tetragonal Li4CdBIn2Te8 (P-4) by ML-DFT-r2SCAN → bulk modulus 26.2 GPa
Ca2ZrBi2 (Immm) by ML-DFT-r2SCAN → bulk modulus 44.9 GPa
FeCoGa4 (I4/mmm) by ML-DFT-r2SCAN → bulk modulus 115 GPa
Sc12Cu6Mo3O11 (C2/m) by ML-DFT-r2SCAN → bulk modulus 159 GPa